Rough figures, taken from calculations and perturbed at random.

As for a substitutional carbon impurity at the amorphous-Ti₀.₅₀Si₀.₅₀-on-Si contact (sample 4, atomic plane 1, Si site 1, first shell of 1 Ti and 4 Si), the electron barrier height shift with approximate HSE06 + SOC comes out at about 0.07 eV.
Using approximate r2SCAN meta-GGA, we find that the E_b for Ga_{Zr}⁻ + Nb_{Zr}⁻ -> (Ga_{Zr}–Nb_{Zr})²⁻ (> 0 is attractive) for the (Nb_{Zr}–Ga_{Zr}) defect complex in m-ZrO₂ is about -0.2 eV.
Checked the approximate HSE06 hybrid DFT E_b for neutral defects (> 0 is attractive) for the (V_{C}–O_{C}) defect complex in cubic diamond (C) and got about 5.55 eV.
With exchange and correlation described by approximate r²SCAN+rVV10, the work per unit area to rigidly separate the interface for a ruthenium(0001) contact to 1L gallium selenide is 1.47 J/m².
When Zn migration by the interstitial mechanism in SiO2 (P3221, α-quartz, charge 0) is treated with approximate HSE06 hybrid DFT, the E_m along [0 0 1] is 0.1 eV.
Approximate HSE06 hybrid DFT | the (V_{Te}–In_{Cd}) defect complex in zinc-blende CdTe | ε(-/+) − E_v | 1.33 eV
For the electron Schottky barrier for Gd₅Si₃ in contact with silicon(111), with Sc segregated at the interface (remark: this method failed its lab check; 4f levels left out), the approximate r²SCAN with HSE06 band edges value is 0.37 eV.
Approximate HSE06 hybrid DFT | Fe_Al, Fe_Ga or Fe_In at the In₀.₅Al₀.₅P/In₀.₅Ga₀.₅P(001) interface (impurity sheet density 1.55×10¹⁴ cm⁻²) | bulk-to-interface segregation energy ΔE_seg (In₀.₅Al₀.₅P bulk reference) | about -0.1 eV
The approximate r2SCAN meta-GGA result for the upper bound on the 3D migration barrier of Co migration by the interstitial mechanism in WSe2 (P63/mmc, bulk 2H, charge 0, unpaired electrons: 1) (remark: At the lowest form or the saddle a carrier is only weakly bound, and spreads over much of the supercell) is 1.69 eV.
This section concerns Bi substituting for N at the In₀.₂₅Ga₀.₇₅N/GaN(0001) heterointerface (impurity sheet density 2.85×10¹⁴ cm⁻²), whose bulk-to-interface segregation energy ΔE_seg (In₀.₂₅Ga₀.₇₅N bulk reference) in approximate r2SCAN meta-GGA is about -0.07 eV.
Evaluating the metastable E_c − ε(+/2+) for the (Lu_{Hf}–C_{O}) defect complex in monoclinic HfO₂ (P2₁/c, no. 14) with approximate HSE06 hybrid DFT gives 2.6 eV.
If approximate r²SCAN+rVV10 with HSE06 band edges is used for a tin diselenide/bismuth telluroiodide van der Waals heterostructure, the resulting CBM of the top layer relative to the bottom layer is about 0.16 eV.
With approximate HSE06 hybrid DFT, the three-dimensional migration energy for Hf migration by the vacancy mechanism in GaAs (F-43m, zinc-blende, on Ga's site, paired with a vacancy of Ga, charge -2) is about 2.2 eV.
In the case of Te substituting for P at the In₀.₅Al₀.₅P/In₀.₅Ga₀.₅P(001) heterointerface (impurity sheet density 1.55×10¹⁴ cm⁻²), the bulk-to-interface segregation energy ΔE_seg (In₀.₅Al₀.₅P bulk reference) from approximate HSE06 hybrid DFT is 0.00 eV.
Checked the approximate r2SCAN meta-GGA unrelaxed W_ad for Nb₃Zr/a-Al₂O₃ (remark: a learned potential made the glass) and got 3.17 J/m².
What does approximate HSE06 hybrid DFT give for the highest transition state energy for dopant hopping of V_{Sc}-mediated Zn_{Sc} diffusion in bixbyite Sc₂O₃ (Ia-3, no. 206, q = -4) (remark: The guest and the vacancy have formal charges of one sign, so they may repel, and be kept together only by the definition)? about 1.2 eV.
Our approximate r²SCAN (VASP, on a learned potential's structure, coarse mesh) estimate of the grain boundary segregation energy per defect for the S-doped Rh Σ3(111) grain boundary (interstitial site 1) is -0.2 eV.
